Surrogate-model predictions

crystal, system, functional, remark, ε(3−/2−) − Ev [eV]
aluminium nitride, complex of a substitutional carbon impurity at the aluminum site and a substitutional manganese impurity at the aluminum site, ML-predicted HSE06, shallow levels aren't counted, 5.32